ML-RPBE predicts that the (100) surface of Nb5Ge2Sb2 in Cmce has an adsorption energy of O by RPBE of -1.2 eV.

ML-DFT (r2SCAN) gives ScBi2Sb6Te7 in P-6 a bulk modulus of 26 GPa.

ML-r2SCAN with hybrid band edges gives Pr2Sr2O5 on a 4H-SiC substrate (remark: a learned potential made the glass; this method failed a lab check; 4f levels left out) an electron barrier of -0.5 eV.

ML-r2SCAN with HSE06 band edges gives V_Sn in HfSn7O16 in Immm, #71 (remark: further charges may be stable) a transition level above valence band (+1/0) of 1.2 eV.